Compound & Space group & Functional & Remark & Predicted band gap [eV] \\
\hline
NdTaO4 & C2/c & ML-G0W0 with spin-orbit coupling & 4f levels left out & 6.24 \\